GaBO3 [C2/c] by ML-r²SCAN+U -> E_f -2.37 eV per atom
CdSe0.3125Te0.6875/InP0.625Sb0.375 on Al0.5625Ga0.4375Sb(001) by ML-HSE06 + spin-orbit coupling (remark: this method failed a lab check) -> valence band discontinuity ΔEv (positive if higher in CdSe0.3125Te0.6875) -0.27 eV
melt-quenched amorphous Zn0.64Al0.36O1.18 by ML-r²SCAN (remark: a learned potential made the glass) -> static relative permittivity εr 10.6
amorphous Si17Sb6Se77 by ML-HSE06 (remark: a learned potential made the glass) -> predicted gap without tail states 2.33 eV
Al3Sc(111)/fluorite-structured CeO2(110) by ML-r²SCAN+rVV10 with HSE06 band edges -> n-type Schottky barrier 0.66 eV
MgLaAl [P-62m] by ML-r²SCAN -> unscreened plasma frequency 1.18 eV
SrLiTiTaO6 [R3] by ML-r²SCAN -> predicted band-gap energy 3.35 eV
hexagonal MoTe2(0001)/RhF3(0001) by ML-r²SCAN+rVV10 with HSE06 band edges -> valence band discontinuity ΔEv (positive if higher in MoTe2) 1.03 eV
post-perovskite CaSnO3, calculated at 300 K by ML-r²SCAN -> isotope-pure lattice thermal conductivity (LTC) 12.3 W/m·K
Hg2TeS [P3m1] by ML-r²SCAN+rVV10 (remark: without LO-TO splitting) -> highest phonon wavenumber at q = 0 (without LO–TO splitting) 234 cm^-1
Ag8Sb5As3S16 [P1] by ML-r²SCAN -> ion-clamped dielectric constant (r²SCAN) 8.9
Tl3Co in contact with amorphous ZrO2, interfacial oxygen 2 nm⁻² by ML-r²SCAN (remark: a learned potential made the glass; this method failed a lab check) -> eWF 4.32 eV
Cs2ZrGe2O6 [R-3m] by ML-r²SCAN+rVV10 -> bulk modulus B0 95 GPa
In2P2OsRh2Au [P4/mbm] by ML-r²SCAN -> unscreened plasma frequency 4.09 eV
GaIrSe3(21-31) [R3m] by ML-r²SCAN+rVV10 -> ionization energy 5.26 eV
melt-quenched amorphous Ta0.78W0.22O2.61 by ML-r²SCAN+rVV10 (remark: a learned potential made the glass) -> ΔEf -2.83 eV per atom
MnP4(110) [P42/nmc] by ML-r²SCAN -> surface energy 1.10 J/m²
ThLu4O8 [C2/c] by ML-r²SCAN, quasi-harmonic to first order -> average linear CTE at 300 K (r2SCAN) 6.2 10⁻⁶/K
Ir3CuGa4 [I4/mmm] by ML-HSE06 -> predicted band-gap energy 0.00 eV
TaSe4 [P4/mcc] by ML-HSE06 -> predicted band-gap energy 0.00 eV
CaAgP(0001)/TiS2(0001), lattice match 2 by ML-r²SCAN+rVV10 with HSE06 band edges -> valence band discontinuity ΔEv (positive if higher in CaAgP) 0.56 eV
amorphous SmAlO3 on Si by ML-r²SCAN with hybrid band edges (remark: a learned potential made the glass; this method failed a lab check; 4f levels left out) -> electron injection barrier 1.77 eV
BaRaSe2 [Cm] by ML-r²SCAN+rVV10 -> modulus of rigidity (G) 21.1 GPa
melt-quenched amorphous Ta0.48Ti0.2Bi0.19Nb0.13O2.21 by ML-r²SCAN (remark: a learned potential made the glass) -> static relative permittivity εr 23.6